crystalline NbZnC₂ on an a-Al₂O₃ substrate; ML-DFT (r2SCAN) (remark: a learned potential made the glass); unrelaxed W_sep: 2.01 J m-2
crystalline CdW on an a-ZrO₂ substrate, interfacial oxygen 4.5 nm⁻²; ML-DFT (r2SCAN) (remark: a learned potential made the glass); unrelaxed W_sep: 2.68 J m-2
Ti3Al on amorphous SiO2; ML-DFT (r2SCAN) (remark: a learned potential made the glass); unrelaxed W_sep: 2.41 J m-2
W3Sn on amorphous HfO2; ML-DFT (r2SCAN) (remark: a learned potential made the glass); unrelaxed W_sep: 0.74 J m-2
crystalline Zr₃Ta on an a-HfO₂ substrate; ML-DFT (r2SCAN) (remark: a learned potential made the glass); unrelaxed W_sep: 3.87 J m-2
V3Ru on amorphous ZrO2; ML-DFT (r2SCAN) (remark: a learned potential made the glass); unrelaxed W_sep: 3.41 J m-2
MnNb on an a-ZrO₂ substrate; ML-DFT (r2SCAN) (remark: a learned potential made the glass); unrelaxed W_sep: 3.21 J m-2
crystalline Al₃W on an a-Al₂O₃ substrate; ML-DFT (r2SCAN) (remark: a learned potential made the glass); unrelaxed W_sep: 1.75 J m-2